## intermetallic Sr₃Ag₄In₇ (space group C2/m, #12)
ML-DFT (r2SCAN) results
estimated band gap E_g: 0.0 eV

## HgZn3Se4 (space group Pmn21), Se on Hg's site
ML-hybrid DFT (HSE06) results
remark: further charges may be stable
(+/0) level relative to the valence band maximum: 0.3 eV

## cesium lanthanum oxide (CsLaO₂) (space group R-3m, #166), (10-14) slab, from the bulk band edges
ML-hybrid DFT (HSE06) results
ionization potential (IP): 4.1 eV

## hexagonal Mg(0001) on top of rhombohedral NaYS₂(0001)
ML-r²SCAN+rVV10 results
remark: this method failed a lab check
work of separation: 0.3 J/m2

## Ca₉Rb₂Si₃H₃N₁₅ (space group P1, #1)
ML-DFT (r2SCAN) results
bulk elastic modulus: 74 GPa

## calcium hafnium tin sulfide (Ca₇HfSn₇S₁₆) (space group P-1, #2)
ML-r²SCAN+rVV10 results
ΔE_f: -1.5 eV atom⁻¹

## GaSnTaO6 (space group P-1)
ML-hybrid DFT (HSE06) results
estimated band gap E_g: 4.4 eV

## hexagonal TiB₂(10-11) on top of cubic GaP(100)
ML-r²SCAN+rVV10 results
remark: this method failed a lab check
work of separation: 2.3 J/m2

## NaF(001) with a Ni(111) overlayer
ML-r²SCAN+rVV10 with HSE06 band edges results
electron injection barrier: 4.0 eV

## rhombohedral SrCN₂(01-12) with a cubic TmAu(100) overlayer
ML-r²SCAN+rVV10 with HSE06 band edges results
remark: this method failed a lab check; 4f levels left out
electron injection barrier: 0.8 eV

## intermetallic NaSr₃Ga₂ (space group P-3m1, #164), (10-10) slab
ML-DFT (r2SCAN) results
specific surface energy: 0.5 J/m2

## Se₃ZrZn₄ (space group P4/mmm, #123)
ML-DFT (r2SCAN) results
plasma frequency: 3.1 eV